Predictions of a model fitted to DFT for possibly hypothetical materials (not first-principles results).

ML-r2SCAN run on Sr3ZnGe5O14 in P321, trigonal finished: IIR of the strongest band = 2079 km/mol
ML-r2SCAN run on aluminium vanadate in C2/m, monoclinic finished: IIR of the strongest band = 1810 km/mol